## Mo3S4 on In2AsP(001)
ML-r2SCAN with HSE06 band edges results
remark: this method failed a lab check
electron barrier: 0.0 eV